At the ML-r2SCAN level, the ZnTe(110)–CuSe$_{2}$ interface shows an interfacial energy per unit area (γ$_{int}$) of 0.30 J m-2.